MgSi4NiW2 (Pnma) by ML-DFT-r2SCAN => ρ(300 K) 39.1 uOhm cm
CaDy2Y2V3Si8B8 (C2, #5) by ML-DFT-r2SCAN => ρ(300 K) 59 uOhm cm
Si2NbTe4 (C2/m) by ML-DFT-PBEsol => ρ(300 K) 107 uOhm cm
Ca3Mg3Zr17Pd15 (R-3m, #166) by ML-DFT-r2SCAN => ρ(300 K) 101 uOhm cm
TiGeSi (Cmcm, #63) by ML-DFT-r2SCAN => ρ(300 K) 19.7 uOhm cm
SrTa11Si24 (I4cm) by ML-DFT-r2SCAN => ρ(300 K) 47 uOhm cm
CoGaTaS5 (Pnma, #62) by ML-PBEsol + SOC => ρ(300 K) 126 uOhm cm
Ca3Pd11Pt3 (I4/mmm, #139) by ML-DFT-r2SCAN => ρ(300 K) 28.8 uOhm cm
Y6CuS5 (C2/m) by ML-PBEsol + SOC => ρ(300 K) 47 uOhm cm
Zn3Si (Pnma) by ML-DFT-r2SCAN => ρ(300 K) 20.5 uOhm cm
PrZnSn2 (P4/nmm, #129) by ML-PBEsol + SOC => ρ(300 K) 39.3 uOhm cm
In2Ti4N3 (R-3m, #166) by ML-DFT-r2SCAN => ρ(300 K) 41.7 uOhm cm